Machine-learning estimates, not calculations

- monoclinic HfO2, complex of a Fe_Hf substitution and a C_i interstitial: estimated HSE06 (remark: shallow levels aren't counted) -2/-4 level, VBM-referenced 4.43 eV
- α-Al2O3, Mg_Al-Li_i complex: surrogate HSE06 pair binding energy for a Fermi level at mid-gap 0.59 eV
- wurtzite GaN (P63mc), vacancy of Ga next to interstitial vanadium (V, which isn't a vacancy): surrogate DFT-HSE06 association energy (> 0 is attractive) for (V_Ga-vanadium_i)•• formed from V_Ga× + vanadium_i•• 4.41 eV
- 4H-SiC, interstitial Cl atom in the first coordination shell of an extra Na atom between lattice sites: estimated HSE06 binding energy (attraction positive) for Cl_i(+1) + Na_i(+1) → Cl_i–Na_i(+2) 0 eV